Surrogate-model predictions

| Formula | Theory | Remark | Result |
|---|---|---|---|
| cubic ScSe(100) grown on monoclinic CuAl(001) | surrogate r²SCAN+rVV10 | - | separation work 1.63 J/m² |
| orthorhombic Hf3AlN(010) grown on cubic Cu3Au(110) | surrogate r²SCAN+rVV10 | - | separation work 4.08 J/m² |
| Pt(001)/Si-ended X1 oxyorthosilicate-type La2SiO5(010) interface | surrogate r²SCAN+rVV10 | this method failed a lab check: a work of adhesion's change between two substrates | ideal work of separation (W_sep) 0.95 J/m² |
| cubic Fe(110) grown on rhombohedral CaGa2As2(11-20) | surrogate r²SCAN+rVV10 | this method failed a lab check: work of separation | separation work 2.4 J/m² |
| PbFCl-type NdOCl(001) grown on fluorite-type HgF2(110) | surrogate r²SCAN+rVV10 | - | separation work 1.04 J/m² |
| orthorhombic Ta5B6(010) grown on tetragonal HfH2(101) | surrogate r²SCAN+rVV10 | - | separation work 4.17 J/m² |
| CuAu(101) on BaF2(110) (fluorite structure) | surrogate r²SCAN+rVV10 | this method failed a lab check: a work of adhesion's change between two substrates | ideal work of separation (W_sep) 0.44 J/m² |
| P6/mmm TaB2(10-11) on Im-3m Ta(110) | surrogate r²SCAN+rVV10 | - | separation work 4.52 J/m² |